Estimated by a model fitted to DFT

Pd (100)/LuIr2 (100) stack / ML-estimated r²SCAN+rVV10 / work of separation per unit area 4.36 J m⁻²
P21/m In6S7(001) on I-42d AgAlTe2(110) / ML-estimated r²SCAN+rVV10 / work of separation per unit area 0.43 J m⁻²
Pm-3m LaMg(110) on I41md NbP(001) / ML-estimated r²SCAN+rVV10 / work of separation per unit area 3.31 J m⁻²
MgSc2S4 (100)/MnTiO3 (01-12) stack / ML-estimated r²SCAN+rVV10 / work of separation per unit area 1.13 J m⁻²
Ti2AlN (0001)/Cr3C (010) stack / ML-estimated r²SCAN+rVV10 / work of separation per unit area 5.87 J m⁻²
Cr3C2 (001)/trigonal SiO2 (10-10) stack / ML-estimated r²SCAN+rVV10 (remark: this method failed a lab check: work of separation) / work of separation per unit area 2.96 J m⁻²
hexagonal Co (0001)/SrCu2O2 (100) stack / ML-estimated r²SCAN+rVV10 (remark: this method failed a lab check: work of separation) / work of separation per unit area 1.37 J m⁻²
Sc2O3 (100)/SnSe (010) [Cmcm] stack / ML-estimated r²SCAN+rVV10 / work of separation per unit area 0.78 J m⁻²
Mo2N (100) with a Sb (0001) overlayer / ML-estimated r²SCAN+rVV10 (remark: this method has passed no lab check, and failed one on pairs that react) / interface separation energy 1.46 J m⁻²
Pmmn Ag3Sn(001) on Cmcm Zr3AlN(001) / ML-estimated r²SCAN+rVV10 / work of separation per unit area 2.26 J m⁻²
Fm-3m YP(100) on P63/mmc Lu(10-10) / ML-estimated r²SCAN+rVV10 / work of separation per unit area 1.83 J m⁻²
TiAl-terminated Ti3AlN (111) with an Os (0001) overlayer / ML-estimated r²SCAN+rVV10 (remark: this method has passed no lab check, and failed one on pairs that react) / interface separation energy 5.76 J m⁻²